Crystal & Space group & Case & Theory & Remark & Result \\
\hline
AgMg(110) in contact with Pd-terminated PdCoO2(0001) (delafossite structure) & - & - & ML-r²SCAN+rVV10 & this method failed a lab check & W_sep 4.10 J/m^2 \\
monoclinic As1 B1 Ca1 O5 & C2/c & - & ML-r²SCANh & - & εs 11.8 \\
tetragonal Ag1 Ca1 F1 Se1 & P4/nmm & - & ML-r2SCAN & - & εs 18.6 \\
tetragonal Al2 Cd5 S8 & I-4m2 & - & ML-r²SCAN+rVV10 & - & bulk modulus B 53 GPa \\
Pt3Sn(111) in contact with lanthanum indate (001) (orthorhombic perovskite structure) & - & - & ML-r²SCAN+rVV10 with HSE06 band edges & - & Schottky barrier to the conduction band 2.09 eV \\
cubic ordered Ge0.125Si0.875 & P-43m & arsenic replacing germanium (As(Ge)) & ML-r²SCAN with HSE06 band edges & further charges may be stable & E(0/+) - E_VBM 0.93 eV \\
α-BiTaO4 & - & chlorine replacing oxygen (Cl(O)) & an ML model of the study of a defect (r²SCAN, against HSE06's band edges) & further charges may be stable & defect formation energy (DFE) with EF at the center of the band gap, under defect-favoring growth conditions 1.29 eV \\
zinc oxide (0001)–RhSn interface & - & - & ML-r²SCAN with HSE06 band edges & this method failed a lab check & Schottky barrier to the conduction band -0.22 eV \\